compound & theory & remark & energy of formation from the elements [eV/atom] \\
\hline
Te-Ge-In glass (38 at.% Ge and 15 at.% In, balance Te) & ML-r2SCAN+rVV10 & a learned potential made the glass & -0.03 \\
silicon aluminum phosphorus oxide glass (Al/(Si+Al+P) = 0.36, P/(Si+Al+P) = 0.04) & ML-r2SCAN+rVV10 & a learned potential made the glass & -2.99 \\